These calculated values have been blurred a little, so none is exact.

In this work, the association energy (positive means attraction) for S_{N}^• + S_{N}^• ⇌ (S_{N}-S_{N})^•• for a S_{N}-S_{N} pair in c-boron nitride at the approximate PBE0 level is about -1.05 eV.
Approximate HSE06 with spin–orbit coupling puts the barrier height for electrons going from the first layer to the second layer for In0.3125Ga0.6875As0.8125Sb0.1875/AlAs0.5625Sb0.4375 on InP(001) at about 0.4 eV.
Q: What is the approximate DFT-r2SCAN vacancy formation energy (VFE) for Mn migration by the vacancy mechanism in Ag (Fm-3m, fcc, on Ag's site, paired with a vacancy of Ag)? A: 1.2 eV.
Approximate r2SCAN+rVV10 puts the work of separation per unit area for the Pd7Se2(10-1) [P2_1/c]/TiC(100) [Fm-3m] interface at about 1.96 J/m².
The approximate DFT-r2SCAN data give the ΔG_seg at grain boundaries for the Zn impurity in HCP Co at T = 400 K as -0.11 eV.
Modelling the interface of In0.5Al0.5As on InP(001) with approximate DFT-HSE06, one finds that the barrier height for electrons going from InP to In0.5Al0.5As is 0.3 eV.
